Approximate values: calculated results with some random noise added.

Here the n-SBH for a TaAs(001)/SnO₂(100) stack (remark: this method failed a lab check: a barrier's change between two metals on one substrate) is given by approximate r2SCAN+rVV10 with HSE06 band edges as -0.53 eV.
For reference, the approximate HSE peak energy of the highest guest-atom jump for vacancy-mediated Se diffusion on the S sublattice in zinc-blende SZn (q=0) (remark: The r2SCAN search in 64 sites also met a path whose top is at only about 2.9 eV; The lowest form's or the saddle's largest moves, in the smaller cell and then in HSE06, add up to over 0.8 Å, so HSE06's value is less sure) is 2.88 eV.
Applied to vacancy-mediated Zr diffusion on the Ag sublattice in fcc Ag, approximate r²SCAN gives the energy required to form a vacancy as about 1.0 eV.
What does approximate LDA (Quantum ESPRESSO, on a learned potential's structure) give for the energy of segregation per defect of the S-doped Cu Σ5(210) GB (tight-site substitution)? -0.59 eV.
The approximate r²SCAN value of the upper bound on the 3D migration barrier for He migration by the interstitial mechanism in TaN (P-6m2, WC-type) is about 2.99 eV.
At the approximate r²SCAN level, the association energy (positive = bound) for Zr(Al)¹⁺ + Nᵢ¹⁻ ⇌ (Zr(Al)–Nᵢ)⁰ for a N–Zr defect pair (Nᵢ–Zr(Al)) in wurtzite AlN is 1.4 eV.
